Estimated by a model fitted to DFT

We ran surrogate r²SCAN+rVV10 on Pm-3m NdHg(100) on Fm-3m TiC(100) and found that its work of interfacial separation is 2.2 J m⁻².
When cubic NbIr3(111)/trigonal tantalum hemicarbide (0001) is calculated with surrogate r²SCAN+rVV10, the work of interfacial separation is 6.1 J m⁻².
We ran surrogate r²SCAN+rVV10 on yttrium(0001) in contact with Mn5Si3-type pentatitanium trisilicide (10−10) (remark: this method has passed no lab check, and failed one on pairs that react) and found that its work of separation (WoS) is 3.1 J m⁻².
When tetragonal molybdenum dioxide (001)/cubic zinc sulfide (100) is calculated with surrogate r²SCAN+rVV10 (remark: this method failed a lab check: work of separation), the work of interfacial separation is 1.1 J m⁻².
When orthorhombic Fe3Al2Si4(010)/cubic aluminum(111) is calculated with surrogate r²SCAN+rVV10, the work of interfacial separation is 2.4 J m⁻².
When cubic scandium trialuminide (111)/trigonal barium zincate (0001) is calculated with surrogate r²SCAN+rVV10 (remark: this method failed a lab check: work of separation), the work of interfacial separation is 1.4 J m⁻².
We ran surrogate r²SCAN+rVV10 on cubic LaRh2(100)/cubic Nb3Te(100) and found that its work of interfacial separation is 4.3 J m⁻².
We ran surrogate r²SCAN+rVV10 on orthorhombic titanium monosilicide (210)/cubic cesium lead fluoride (110) (remark: this method failed a lab check: work of separation) and found that its work of interfacial separation is 1 J m⁻².
When Fm-3m LaSb(100) on Pn-3m SiC2N4(100) is calculated with surrogate r²SCAN+rVV10 (remark: this method failed a lab check: work of separation), the work of interfacial separation is 0.9 J m⁻².
We ran surrogate r²SCAN+rVV10 on hexagonal Pt2B(0001)/orthorhombic iridium monosilicide (101) and found that its work of interfacial separation is 3.2 J m⁻².
When rhombohedral neodymium aluminate (10-14)/cubic Sr3BiN(110) is calculated with surrogate r²SCAN+rVV10, the work of interfacial separation is 0.9 J m⁻².
When cubic hafnium oxide (110)/rhombohedral gallium fluoride (01-12) is calculated with surrogate r²SCAN+rVV10, the work of interfacial separation is 1 J m⁻².
When orthorhombic hafnium disilicide (010)/cubic cesium fluoride (100) is calculated with surrogate r²SCAN+rVV10 (remark: this method failed a lab check: work of separation), the work of interfacial separation is 0.7 J m⁻².
When titanium(0001) in contact with N-terminated ε-Fe2N-type ditantalum nitride (0001) is calculated with surrogate r²SCAN+rVV10 (remark: this method has passed no lab check, and failed one on pairs that react), the work of separation (WoS) is 5.6 J m⁻².
When trigonal discandium carbide (0001)/tetragonal Cu2HgGeS4(103) is calculated with surrogate r²SCAN+rVV10 (remark: this method failed a lab check: work of separation), the work of interfacial separation is 3.2 J m⁻².
When R3m NiS(11-20) on R-3m NaInSe2(10-14) is calculated with surrogate r²SCAN+rVV10 (remark: this method failed a lab check: work of separation), the work of interfacial separation is 0.4 J m⁻².